Surrogate-model predictions

crystal, symmetry, case, functional, result
monoclinic HfO2, P21/c, N on O's site next to interstitial Mn, surrogate HSE06, binding energy (Fermi level at mid-gap) 1.17 eV
ZrO2, -, "+1 state of the N_O-V_O pair, tetragonal", ML-predicted r2SCAN, migration barrier 1.76 eV
alpha-quartz SiO2, P3221, Te_O substitution beside Re replacing a Si atom, surrogate HSE06, binding energy evaluated at the valence band's top -1.16 eV
4H-SiC, P63mc, titanium at a silicon site beside a germanium atom occupying a carbon site, ML-estimated HSE06, "binding energy, neutral complex from neutral partners 0.27 eV"